Approximate values: calculated results with some random noise added.

In this work, the migration energy (E_m) parallel to [0 0 1] for Al migration by the interstitial mechanism in SiO2 (P3221, α-quartz, charge +1) at the approximate HSE06 hybrid DFT level is 1.3 eV.
In the case of the (V(As)–Hᵢ) defect complex in GaAs (gallium arsenide) (remark: v_As–H_i can rearrange into a lower defect; v_As can rearrange into a lower defect), the binding energy for neutral pair from neutral constituents (isolated defects minus complex) from approximate HSE06 hybrid DFT is about 3.0 eV.
The predicted migration energy (E_m) parallel to [0 0 1] for Asᵢ diffusion in ordered ferroelectric Hf₀.₅Zr₀.₅O₂ (-1 charge state), using approximate r2SCAN meta-GGA, is 0.72 eV.
The predicted migration energy for two-dimensional diffusion in the (1 0 0) plane for F migration by the vacancy mechanism in HfO2 (P21/c, monoclinic, on O's site, paired with a vacancy of O, charge +1), using approximate HSE06 hybrid DFT, is 2.9 eV.
According to approximate r2SCAN meta-GGA, the strongest segregation energy for Se in the Ru matrix (T = 550 K) equals about -1.68 eV.
[approximate dielectric-dependent hybrid with spin–orbit coupling] The E_c(second layer) - E_c(first layer) for the β-Ga₀.₅Al₁.₅O₃/β-Ga₁.₂₅Al₀.₇₅O₃ heterojunction, pseudomorphic on β-Al₀.₇₅Ga₁.₂₅O₃(010) is about -0.9 eV.
The approximate r2SCAN meta-GGA value of the migration energy (E_m) parallel to [0 0 1] for Wᵢ diffusion in polar orthorhombic hafnium oxide (+6 charge state) is about 2.56 eV.
If approximate r2SCAN meta-GGA is used for vanadium migration by the vacancy mechanism in Ti (P63/mmc, hcp, on Ti's site, paired with a vacancy of Ti) (remark: The search reached its limit of time before it had tried every likely hop, so a lower path is likelier than usual), the resulting vacancy formation energy is about 2.51 eV.
Within approximate r2SCAN meta-GGA, the migration energy (E_m) parallel to [0 0 1] for Clᵢ diffusion in zircon-type hafnium silicate (-1 charge state) (remark: In r2SCAN a form with the displaced host atom further from the guest, or the host further rearranged, lies up to 0.6 eV below the lowest compact form) comes to about 0.03 eV.
Approximate r2SCAN meta-GGA | Si₀.₇₅Ge₀.₂₅ on (001) Si with As substitution for either Ge or Si at the interface (1.69×10¹⁴ atoms/cm²) (remark: the alloy is an ordered stand-in) | dopant energy difference (Si₀.₇₅Ge₀.₂₅ interior minus Si interior) | about -0.07 eV
For Na_i at the Si₀.₅Ge₀.₅/Ge(001) heterointerface (1.55×10¹⁴ atoms/cm²) (remark: the alloy is an ordered stand-in), the approximate HSE06 hybrid DFT bulk-to-interface segregation energy ΔE_seg (Si₀.₅Ge₀.₅ bulk reference) is about 0.0 eV.
